Machine-learning estimates for known or invented materials (not simulated directly):

bismuth sulfide iodide (No. 59), T = 300 K
functional: ML-r²SCAN+rVV10
median heat-carrier MFP: 11.1 nm

lead arsenide (PbAs3) (No. 25)
functional: ML-DFT (r2SCAN)
opaque-surface solar absorptance α_sol: 40.0 %

Ta5S3N3 (C2/m)
functional: ML-DFT (r2SCAN)
DOS(EF): 0.284 per eV per atom

BaGe2NbN5 (No. 14)
functional: ML-DFT (r2SCAN)
predicted minimum direct band gap: 2.51 eV

gadolinium rhodium gallium antimonide (GdRhGa4Sb) (No. 123), neutral Sb-site vacancy (V_Sb)
functional: ML-r²SCAN+rVV10
total magnetic moment difference (cell with one vacancy minus perfect cell): 0.003 μB

La3N4H3 (No. 107)
functional: ML-DFT (r2SCAN)
IR intensity of the most intense mode: 2157 km/mol

strontium nickel oxide (Sr7NiO8) (No. 12)
functional: ML-r²SCAN+U
net magnetization: 0.040 T

C13H13Pb3O6 (No. 2)
functional: ML-r²SCAN + spin-orbit coupling
conduction-band spin-splitting coefficient α: 0.0000 eV Å

CsTbSc4Hf2N8 (No. 166)
functional: ML-DFT (PBEsol)
Young's modulus E: 277 GPa

Sb3Se4 (No. 166), (0001) surface plane
functional: ML-r²SCAN+rVV10
mean of the two principal surface stresses (tension positive): 0.38 N/m

intermetallic Ca2Co9Zn (No. 123)
functional: ML-DFT (r2SCAN)
density of states at the Fermi level with spin-orbit coupling: 0.67 per eV per atom

cesium palladium uranium sulfide (Cs2Pd3US6) (No. 69)
functional: ML-r²SCAN+rVV10
elastic constant C13: 20 GPa

Li7Ta6Ag14Au7C5 (No. 74)
functional: ML-DFT (r2SCAN)
reflectance at the local minimum of the reflection spectrum: 47.7 %

intermetallic Rh5Ir3 (No. 123)
functional: ML-DFT (r2SCAN)
K: 315 GPa

SiO2 (110) (rutile structure)–Re (0001) interface
functional: ML-r²SCAN+rVV10
remark: this method failed a lab check
Young contact angle θY: 126 deg

strontium iridium copper sulfide (SrIrCuS3) (No. 11)
functional: ML-DFT (r2SCAN)
max. phononic bandgap width: 20 cm^-1